## Bi₄BeLa₂ (space group #115)
ML-r²SCAN+rVV10 results
Poisson coefficient: 0.265

## Pr2NiHfO6 (space group R3)
ML-r²SCAN+U shifted to the HSE06 gap results
birefringence Δn at long wavelengths: 0.047

## Cu4Ag3In2 (space group P4/mmm)
ML-r²SCAN+rVV10 results
crystal binding energy relative to isolated atoms: 3.43 eV per atom

## BeMgScPN₄ (space group #82)
ML-r²SCAN results
crystal binding energy relative to isolated atoms: 5.25 eV per atom

## scandium niobate (space group #30)
ML-r²SCAN shifted to the HSE06 gap results
estimated excess of the optical onset over the energy gap: 0.141 eV

## NbTa₃Ti₂ (space group #11)
ML-r²SCAN results
product of bulk resistivity and mean free path (ρ_0λ) along the optimal axis: 8.4 ×10⁻¹⁶ Ω m²

## Ir₈Ni₃ZnTi₃Ba (space group #123)
ML-r²SCAN results
ρ·λ: 19.4 ×10⁻¹⁶ Ω m²

## Li5ScS4 (space group Immm)
ML-r²SCAN results
VB1–VB2 splitting: 0.125 eV

## RbAlO2 (space group R-3m)
ML-r²SCAN results
inverse volume compressibility: 115 GPa

## Ca4Zn2Ga5Ir3 (space group Pmmn)
ML-r²SCAN results
DOS at the Fermi level: 0.496 per eV per atom

## Ga₂Y₄SrO₉ (space group #5)
ML-r²SCAN results
energy difference between the first and second conduction bands: 0.30 eV

## Ba₃GeS (space group #74)
ML-r²SCAN+rVV10 shifted to the HSE06 gap results
index of refraction for c-polarized light (589 nm): 3.12

## Er2CuTi4O12 (space group P-1), at 300 K
ML-r²SCAN results
constant-volume heat capacity: 2.69 MJ/(m³ K)

## Fe₄HfTi₃ (space group #12)
ML-r²SCAN results
normalized volume derivative of the magnetic moment, (V/M)(dM/dV): 5.99

## CoZn₈H₂O (space group #63)
ML-r²SCAN results
magnitude of the spin polarisation P at the Fermi energy: 0.6 %

## bismuth triiodide (space group #148)
ML-r²SCAN+rVV10 results
electron effective mass in the ab plane: 0.61 m_e

## KCs₂AsF₆ (space group #111)
ML-r²SCAN results
estimated SOC-corrected minimum direct gap: 5.07 eV

## Ba2SrTe2O7 (space group Pmc21)
ML-HSE results
normal-incidence reflectance below the band gap: 0.095

## IrNi₃Ga₃ (space group #176)
ML-r²SCAN results
spin polarisation of the current: 22 %

## Al₃La₂ (space group #43)
ML-r²SCAN results
plasma frequency along the direction where it is highest: 2.38 eV

## Mn₂Mg₃O₈ (space group #64)
ML-r²SCAN+U shifted to the HSE06 gap results
birefringence Δn at long wavelengths: 0.041

## cesium selenite (space group #164)
ML-r²SCAN+rVV10 shifted to the HSE06 gap results
index of refraction for c-polarized light (589 nm): 1.68

## Ta₄K₆S₂₅ (space group #15)
ML-r²SCAN+rVV10 results
VB1–VB2 splitting: 0.001 eV

## ScGa4Zn4 (space group I4/mmm)
ML-r²SCAN results
imaginary part of the dielectric constant due to interband transitions at 0.75 eV: 84

## MoPb₂O₆ (space group #163)
ML-r²SCAN shifted to the HSE06 gap results
optical constant n at 589 nm: 2.99

## Mo₂LaKO₈(1 0 1) surface (space group #13)
ML-r²SCAN results
estimated surface gap: 3.85 eV

## Ti₃As₈O₁₈F₁₆ (space group #54), T = 300 K
ML-r²SCAN+rVV10 results
frequency below which phonons contribute 90% of κ_L: 210 cm-1

## IrPdSr₃O₆ (space group #15)
ML-r²SCAN results
elastic tensor component C44: 53.4 GPa

## SnOF (space group #92), T = 300 K
ML-r²SCAN+U results
percentage of lattice thermal conductivity from wave-like tunnelling: 13.8

## I4mm Pb2ZrTiO6(110) [perovskite (100)] on Fm-3m CrN(100)
ML-r²SCAN+rVV10 results
interfacial dipole shift: -0.59 eV

## Fe2Sc4O9 (space group Pbam), Fe on Sc's site
ML-r²SCAN with HSE06 band edges results
remark: further charges may be stable
transition level ε(0/1+) measured down from the CBM: 3.16 eV

## Be₅Mg₁₂La₂ (space group #15)
ML-r²SCAN results
longitudinal wave speed c_L: 6.22 km s⁻¹